Machine-learning estimates, not calculations

[ML-estimated r²SCAN+rVV10] Pca2₁ ZrO₂ (100)/Fm3̄m Rb₂PtCl₆ (100) stack: work of interfacial separation = 0.23 J/m²
[ML-estimated r²SCAN+rVV10] P2₁/c Pt₅Se₄ (001)/Pm3̄n Nb₃Au (110) stack: work of interfacial separation = 3.5 J/m²
[ML-estimated r²SCAN+rVV10] R3m NiS (112̄0)/P4/mmm CuAu (101) stack: work of interfacial separation = 1.51 J/m²
[ML-estimated r²SCAN+rVV10] Ba (110) in contact with MoSi₂ (110) (remark: this method has passed no lab check, and failed one on pairs that react): work of separation (WoS) = 1.85 J/m²
[ML-estimated r²SCAN+rVV10] P6₃/m Nb₃S₄ (112̄0)/Cmcm ScGe (001) stack: work of interfacial separation = 0.92 J/m²
[ML-estimated r²SCAN+rVV10] Pm-3m NdZn(100) on P63mc GaN(10-10) (remark: this method failed a lab check: work of separation): work of interfacial separation = 2.45 J/m²
[ML-estimated r²SCAN+rVV10] Pm3̄m ScAl₃ (111)/Pnnm NiSb₂ (010) stack: work of interfacial separation = 1.56 J/m²
[ML-estimated r²SCAN+rVV10] P63/mmc Dy(10-10) on Fm-3m MgO(100) (remark: this method failed a lab check: work of separation): work of interfacial separation = 0.89 J/m²